monoclinic La9Sm4Ge8Pt6 (C2/m)
functional: ML-r2SCAN meta-GGA
ωp: 1.58 eV